## KTaO3/Sr0.5Ca0.5Sn0.5Ti0.5O3 on KTaO3(001)
an ML model of a dielectric-dependent hybrid with spin–orbit coupling results
remark: this method failed a lab check
hole barrier from the first layer into the second: 0.18 eV

## a-HfLaON (25.4 at.% Hf, 14.3 at.% La, 36.2 at.% O and 24.1 at.% N)
ML-r2SCAN+rVV10 results
remark: a learned potential made the glass
Young's modulus: 116 GPa

## monolayer PdSe2 on TaC(100)
ML-r2SCAN+rVV10 with HSE06 band edges results
remark: this method failed a lab check
electron barrier: 0.77 eV

## a-Si-Zr-Ti-O (cation ratio Si:Zr:Ti = 82:10:8)
ML-r2SCAN+rVV10 results
remark: a learned potential made the glass
Young's modulus: 64 GPa

## P-3m1 ZrS2(0001) on P63/mmc MoSe2(0001)
ML-r2SCAN+rVV10 results
remark: this method failed a lab check
work of separation: 0.31 J/m²

## Rb5Y5Mg4Cd6S20 [P-1]
ML-r2SCAN+rVV10 results
shear modulus: 22.3 GPa

## wurtz-kesterite SnCdAg$_{2}$S$_{4}$, Cl on the S site ($\mathrm{Cl_{S}}$)
ML-r2SCAN+rVV10 with HSE06 band edges results
remark: further charges may be stable
transition level above valence band (0/-1): 1.49 eV

## MnNiRhAs$_{2}$ (manganese nickel rhodium arsenide) [P4/nmm]
ML-r²SCAN results
shear modulus: 45.3 GPa

## β-(Al$_{0.625}$Ga$_{0.375}$)$_{2}$O$_{3}$/β-(Al$_{0.25}$Ga$_{0.75}$)$_{2}$O$_{3}$ interface grown on β-Al$_{0.25}$In$_{0.25}$Ga$_{1.5}$O$_{3}$(010)
an ML model of a dielectric-dependent hybrid with spin–orbit coupling results
remark: this method failed a lab check
hole barrier from the first layer into the second: -0.14 eV

## MoN(10-10) on a CaZn$_{2}$As$_{2}$(10-11) substrate
ML-r2SCAN+rVV10 with HSE06 band edges results
remark: this method failed a lab check
electron barrier: 0.82 eV

## C$_{4}$H$_{2}$Ga$_{3}$Te$_{2}$ [P-1]
ML-HSE results
predicted band gap: 1.45 eV

## Sr11NbRh3O18 [I4mm]
ML-r²SCAN results
shear modulus: 65 GPa